# Properties predicted by machine learning for materials that may not exist (not simulated directly)

## ordered Hf1.5Zr0.5Ru (P4/mmm, tetragonal)
ML-DFT-r2SCAN results
interband ε_2 at 0.5 eV: 56

## Ba3Cu (P4/mmm, tetragonal)
ML-DFT-r2SCAN results
interband ε_2 at 0.5 eV: 37

## Ba2HfZn5Cu6NiPt (I4mm)
ML-DFT-r2SCAN results
interband ε_2 at 0.5 eV: 88

## Ta25In4Pt6 (R-3m, rhombohedral)
ML-DFT-r2SCAN results
interband ε_2 at 0.5 eV: 82

## IrNi6Fe (P4/mmm, tetragonal)
ML-DFT-r2SCAN results
interband ε_2 at 0.5 eV: 72

## Mg3Cu2Al (Fd-3m, cubic)
ML-DFT-r2SCAN results
interband ε_2 at 0.5 eV: 93

## CaNiS3 (I4/mcm)
ML-r2SCAN+U results
interband ε_2 at 0.5 eV: 17

## Sc2HfCr2 (P4/mbm, tetragonal)
ML-DFT-r2SCAN results
interband ε_2 at 0.5 eV: 50

## MgZr2Nb8Au3 (P3m1)
ML-DFT-r2SCAN results
interband ε_2 at 0.5 eV: 113

## YNb7 (P4/mmm, tetragonal)
ML-DFT-r2SCAN results
interband ε_2 at 0.5 eV: 122

## LaSc3NiSn4Pd7 (R3m, rhombohedral)
ML-DFT-r2SCAN results
interband ε_2 at 0.5 eV: 65

## SrZnAl9 (P63/mmc, hexagonal)
ML-DFT-r2SCAN results
interband ε_2 at 0.5 eV: 164

## CaPt2GeBi (P21/m, monoclinic)
ML-DFT-r2SCAN results
interband ε_2 at 0.5 eV: 61

## Sc2Ir2Rh (Immm)
ML-DFT-r2SCAN results
interband ε_2 at 0.5 eV: 52

## GdCoGa2 (Cmmm)
ML-DFT-r2SCAN results
interband ε_2 at 0.5 eV: 51

## UCBr (C2/m)
ML-r2SCAN+rVV10 results
interband ε_2 at 0.5 eV: 12